Property summary for AgGaEu: ML-estimated thermal conductivity, 0.0383 W/(cm K).